Machine-learning estimates, not calculations

ML-HSE06 predicts that Be on C's site next to Ti on Si's site in 4H-SiC [P63mc] has a binding energy for E_F pinned at the conduction band's bottom of 0.22 eV.
ML-HSE06 gives substitutional N on the O site paired with Ni at a site normally held by Hf at nearest-neighbour distance in monoclinic HfO2 a binding energy in the neutral charge state of 2.64 eV.
estimated HSE06 gives the O_i defect directly beside a single Ca atom replacing Al in alpha-Al2O3 [R-3c] a fixed-charge binding energy for Ca_Al(+1) + O_i(+1) → Ca_Al–O_i(+2) of 0.97 eV.
ML-predicted HSE06 gives the Si_Hf-Na_i pair in HfZrO4 [Pc] (an ordered alloy) a complex binding energy with E_F at mid-gap of 0.82 eV.
surrogate HSE06 predicts that a nearest-neighbor pair of an extra, interstitial Cl atom and Sc in place of one Al atom in wurtzite AlN has a binding energy in the neutral charge state of 0.57 eV.
ML-HSE06 gives the Y_Ga substitutional defect as a nearest neighbour of an interstitial N atom in wurtzite GaN [P63mc] an energy released by the reaction Y_Ga(0) + N_i(+1) → Y_Ga–N_i(+1) of 0.03 eV.
ML-predicted DFT-HSE06 predicts that a complex of a vanadium interstitial defect and a Fe interstitial defect in diamond cubic Si has a binding energy Eb (> 0 is attractive) for Fe_i (q = 0) + vanadium_i (q = 0) ⇌ (Fe_i-vanadium_i) (q = 0) of 0.74 eV.
ML-estimated HSE06 gives Ag in place of one Zr atom next to Si at an O site in monoclinic ZrO2 a binding energy (positive if they attract) (Ag_Zr(-1) + Si_O(+6) → Ag_Zr–Si_O(+5)) of 3.41 eV.